Lu₁₂Hf₉TiN₁₀ (Fddd) by ML-r²SCAN -> v_F,rms 2.73 ×10⁵ m/s
NMgSi2 (Pnma) by ML-r²SCAN -> v_F,rms 6.81 ×10⁵ m/s
Sc4PtMg2Al (R-3m) by ML-r²SCAN -> v_F,rms 3.40 ×10⁵ m/s
La₄SiAs₂S (P2/m) by ML-r²SCAN+rVV10 -> v_F,rms 4.39 ×10⁵ m/s
ScAgGa₂ (P4/mmm) by ML-r²SCAN -> v_F,rms 7.57 ×10⁵ m/s
Ba₆MgAg₅ (P2/m) by ML-r²SCAN -> v_F,rms 4.20 ×10⁵ m/s
Mn₃P (I-4) by ML-r²SCAN -> v_F,rms 1.14 ×10⁵ m/s
Mg5Au4Zn (P4/mmm) by ML-r²SCAN -> v_F,rms 12.9 ×10⁵ m/s
CoNiGe2 (P21/m) by ML-r²SCAN -> v_F,rms 5.06 ×10⁵ m/s
Ca₃LaRh (C2/m) by ML-r²SCAN -> v_F,rms 2.77 ×10⁵ m/s
Sn₂Rh₂Ga₃ (C2/m) by ML-r²SCAN -> v_F,rms 6.68 ×10⁵ m/s
Ti₂Pt₉Sn (P-3m1) by ML-r²SCAN -> v_F,rms 3.07 ×10⁵ m/s
ordered SnGa₀.₂₅Al₀.₇₅ (Pmmm) by ML-r²SCAN -> v_F,rms 13.0 ×10⁵ m/s
Ca₃MgSn₂ (Ibam) by ML-r²SCAN -> v_F,rms 3.01 ×10⁵ m/s
La₄AlGaPt₂ (Cmcm) by ML-r²SCAN -> v_F,rms 2.64 ×10⁵ m/s
V₄W₄Mo₃ (I4/mmm) by ML-r²SCAN -> v_F,rms 6.61 ×10⁵ m/s
Tm₄Zn₃₄TeAs₂Pd₈ (Pmmm) by ML-r²SCAN -> v_F,rms 5.69 ×10⁵ m/s
BaIr₄In₆ (I-42m) by ML-r²SCAN -> v_F,rms 2.42 ×10⁵ m/s
CrRhGa2 (Fm-3m) by ML-r²SCAN -> v_F,rms 6.02 ×10⁵ m/s
La₂Ni₃PdGe₄ (P-4m2) by ML-r²SCAN -> v_F,rms 4.57 ×10⁵ m/s
Ca5LiMg4 (P4/mmm) by ML-r²SCAN -> v_F,rms 6.03 ×10⁵ m/s
Ba₂AgB₄Al₃ (P-4m2) by ML-r²SCAN -> v_F,rms 4.40 ×10⁵ m/s
LaRhPdAu (Pmmm) by ML-r²SCAN -> v_F,rms 6.46 ×10⁵ m/s
PdNiCuZn (P4mm) by ML-r²SCAN -> v_F,rms 5.86 ×10⁵ m/s
La₄Co₃In (Pmm2) by ML-r²SCAN -> v_F,rms 2.33 ×10⁵ m/s
NbAlNi₈Ir₂Pt₂ (F-43m) by ML-r²SCAN -> v_F,rms 2.31 ×10⁵ m/s
Ba₂Sr₁₆AlIn₁₃ (P4/mmm) by ML-r²SCAN -> v_F,rms 5.23 ×10⁵ m/s
RaCaBiGaO₆ (F-43m) by ML-r²SCAN -> v_F,rms 2.29 ×10⁵ m/s
Er₂RhSi₃ (C222₁) by ML-r²SCAN+rVV10 -> v_F,rms 3.92 ×10⁵ m/s
HfZrTiNb (P4mm) by ML-r²SCAN -> v_F,rms 3.39 ×10⁵ m/s
Y₂PdGeSi (C2/m) by ML-r²SCAN -> v_F,rms 3.36 ×10⁵ m/s
La₄IrIn (C2/c) by ML-r²SCAN -> v_F,rms 2.45 ×10⁵ m/s